Surrogate-model predictions

Crystal, Functional, Separation work [J m⁻²]
Pm-3m PrMg(100) on P63/mmc Nb4AlC3(0001), ML-estimated r²SCAN+rVV10, 2.8